formula, space group, functional, volume-normalized absorption cross section of a small nanosphere in water (400–700 nm) [μm²/μm³]
Pd2CuGe, Cmcm, ML-DFT (r2SCAN), 20.6
HfGe9In2, P4/mmm, ML-DFT (r2SCAN), 8.30
Mg2Cu3Al, P63/mmc, ML-DFT (r2SCAN), 12.9
RhPdAl2, Fm-3m, ML-DFT (r2SCAN), 30.3
SrNi5Au7, I4/mmm, ML-DFT (r2SCAN), 18.0
SiHg3GeAsP5, Imm2, ML-r2SCAN+rVV10, 7.62
Ti3AgC, Cmcm, ML-DFT (r2SCAN), 17.2
Ga2Mg3Ru2, C2/m, ML-DFT (r2SCAN), 13.7
ZrAu8Sn2, Immm, ML-DFT (r2SCAN), 14.8
Mg8Co2BPt5, C2, ML-DFT (r2SCAN), 18.1
Pd3Y2Sb, P-3m1, ML-DFT (r2SCAN), 19.3
Sr16Co8AgBi7N8, Pmm2, ML-DFT (r2SCAN), 13.7
LaZr4Al, Cmmm, ML-DFT (r2SCAN), 14.3
BaMg2Ge, P4/nmm, ML-DFT (r2SCAN), 13.8
Sr2In5Ag2Au2, Immm, ML-DFT (r2SCAN), 16.9
Zn5MoPt6Au4, P-3m1, ML-DFT (r2SCAN), 15.8
InZn3, P21/m, ML-DFT (r2SCAN), 5.37
Mn9Co8Pd4Rh6, C2/m, ML-DFT (r2SCAN), 12.8
Zr3Pd6Bi5, Immm, ML-DFT (r2SCAN), 13.9
WMn4Ca3, I4/mmm, ML-DFT (r2SCAN), 20.2
NiRuZnPb, F-43m, ML-DFT (r2SCAN), 17.9
CaZn5In2, Immm, ML-DFT (r2SCAN), 10.3
Hf3Ru4Ge, Pmmm, ML-DFT (r2SCAN), 8.22
Zr2IrSi2, Immm, ML-DFT (r2SCAN), 13.7